tetragonal Na₂KCsS₂ [P4mm]; ML-r2SCAN+rVV10 shifted to the HSE06 gap; lowest photon energy with direct absorption coefficient α_dir ≥ 10 μm⁻¹ 4.3 eV
trigonal WBiO₄ [P3̄m1]; ML-r2SCAN+U shifted to the HSE06 gap; lowest photon energy with direct absorption coefficient α_dir ≥ 10 μm⁻¹ 2.1 eV
tetragonal ZnKRb₂Cl₅ [I4/mcm]; ML-r2SCAN+rVV10 shifted to the HSE06 gap; lowest photon energy with direct absorption coefficient α_dir ≥ 10 μm⁻¹ 6.8 eV
triclinic SbTeSe₂ [P1]; ML-r2SCAN+rVV10 shifted to the HSE06 gap; lowest photon energy with direct absorption coefficient α_dir ≥ 10 μm⁻¹ 1.7 eV
triclinic Ni₁₂H₁₇NO₃Fe [P1̄]; ML-r2SCAN+rVV10 shifted to the HSE06 gap; lowest photon energy with direct absorption coefficient α_dir ≥ 10 μm⁻¹ 3.1 eV
rhombohedral Sr₄GeC [R3̄m]; ML-r2SCAN shifted to the HSE06 gap; lowest photon energy with direct absorption coefficient α_dir ≥ 10 μm⁻¹ 1.5 eV
triclinic Fe₂Cl₅Br [P1]; ML-r2SCAN+U+rVV10 shifted to the HSE06 gap; lowest photon energy with direct absorption coefficient α_dir ≥ 10 μm⁻¹ 3.0 eV
RbSnIO6 [P6322]; ML-r2SCAN shifted to the HSE06 gap; lowest photon energy with direct absorption coefficient α_dir ≥ 10 μm⁻¹ 5.4 eV
BaCdReO4 [P21/m]; ML-r2SCAN+U shifted to the HSE06 gap; lowest photon energy with direct absorption coefficient α_dir ≥ 10 μm⁻¹ 2.7 eV
Al4Zn4Se5S5 [C2/m]; ML-r2SCAN shifted to the HSE06 gap; lowest photon energy with direct absorption coefficient α_dir ≥ 10 μm⁻¹ 4.4 eV
LaMnCoO5 [Pbam]; ML-r2SCAN+U shifted to the HSE06 gap; lowest photon energy with direct absorption coefficient α_dir ≥ 10 μm⁻¹ 3.5 eV
orthorhombic Ca₃GeO [Imma]; ML-r2SCAN+rVV10 shifted to the HSE06 gap; lowest photon energy with direct absorption coefficient α_dir ≥ 10 μm⁻¹ 1.5 eV